Values estimated by a neural network for possibly hypothetical materials (not simulated directly)

With ML-r2SCAN, we obtain for PtGe2 (C2/m) an intensity reflection coefficient at 550 nm of 53.3 %. With ML-r2SCAN+rVV10, we obtain for ordered RbI0.625Br0.375 (R-3m, No. 166) an estimated volume deformation potential of the minimum direct band gap of -2.12 eV. Calculations on Cu2HgSiO4 (Cm, No. 8) with ML-r2SCAN shifted to the HSE06 gap yield a double refraction at long wavelengths of 0.29. With ML-r2SCAN, we obtain for Cu4Te2SeO (I-42m, No. 121) an elastic constant C11 of 98 GPa.